# Machine-learning estimates for possibly hypothetical materials

ML-r2SCAN run on (110)-oriented triclinic SnLa7GaAl7O24 surface [#1] finished: surface formation energy = 1.4 J/m^2
ML-r2SCAN run on HfAgAsO [P4/nmm], (110) surface finished: surface formation energy = 0.9 J/m^2
ML-r2SCAN run on (110)-oriented cubic Pt2TiGe surface [#225] finished: surface formation energy = 1.0 J/m^2
ML-r2SCAN run on (101)-oriented monoclinic La2CoRh surface [#6] finished: surface formation energy = 0.9 J/m^2
ML-r2SCAN run on Ca2C2H [C2/c], (10-1) surface finished: surface formation energy = 0.6 J/m^2
ML-r2SCAN run on LaPd2 [Fd-3m], (311) surface finished: surface formation energy = 1.2 J/m^2
ML-r²SCAN+U+rVV10 run on (11-20)-oriented rhombohedral Cs4MnCl6 surface [#167] finished: surface formation energy = 0.2 J/m^2
ML-r2SCAN run on (210)-oriented cubic Sr2ScSbO6 surface [#225] finished: surface formation energy = 1.5 J/m^2
ML-r2SCAN run on (112)-oriented tetragonal AlV8Zn3Cr4Rh surface [#119] finished: surface formation energy = 2.3 J/m^2
ML-r²SCAN+rVV10 run on (10-11)-oriented trigonal MgPdO3 surface [#163] finished: surface formation energy = 1.9 J/m^2
ML-r2SCAN run on (101)-oriented orthorhombic TiCu6Al6 surface [#71] finished: surface formation energy = 1.7 J/m^2
ML-r2SCAN run on (114)-oriented monoclinic SrTm2S4 surface [#10] finished: surface formation energy = 0.6 J/m^2
ML-r2SCAN run on LaMoCo [Imma], (100) surface finished: surface formation energy = 1.3 J/m^2
ML-r2SCAN run on (100)-oriented monoclinic BaFe6Co2As2P2 surface [#10] finished: surface formation energy = 1.1 J/m^2
ML-r2SCAN run on (150)-oriented orthorhombic Y2Pd3Al5 surface [#36] finished: surface formation energy = 1.5 J/m^2
ML-r²SCAN+D4 run on (010)-oriented triclinic Nb3VB2Sb2 surface [#2] finished: surface formation energy = 1.4 J/m^2